# A fitted model's guesses for possibly hypothetical materials

When Fe3Ir in P2/m, #10 is calculated with ML-r2SCAN, the ħω_p is 5.1 eV.

We ran ML-r2SCAN on DyErIrN4 in P-1, #2 and found that its ħω_p is 1.8 eV.

We ran ML-r2SCAN on Au3RuAl2 in P4/mmm, #123 and found that its ħω_p is 5.6 eV.

We ran ML-r2SCAN on LaCo2SiBi in P4/mmm and found that its ħω_p is 3.2 eV.

We ran ML-r2SCAN on Mg3Cr2Ni9SnPt in C2, #5 and found that its ħω_p is 1.9 eV.

We ran ML-r2SCAN on Ir3N2 in P-3m1, #164 and found that its ħω_p is 6.6 eV.

We ran ML-r2SCAN on Sr2BaPd4Ge3 in P-4m2, #115 and found that its ħω_p is 3.6 eV.

When SrCoAgP in C222_1, #20 is calculated with ML-r2SCAN, from the Fermi surface, the mean plasma frequency is 2.4 eV.

We ran ML-r2SCAN on Ca4Sc2Al3Zn15Rh in R-3m, #166 and found that its ħω_p is 3.3 eV.

We ran ML-r2SCAN, from the Fermi surface on Nb7S9 in R3, #146 and found that its mean plasma frequency is 1.4 eV.

When Y2Pt2Sn in C2/c, #15 is calculated with ML-r2SCAN, the ħω_p is 2.6 eV.

When YTiNi in P4/nmm, #129 is calculated with ML-r2SCAN, from the Fermi surface, the mean plasma frequency is 3.4 eV.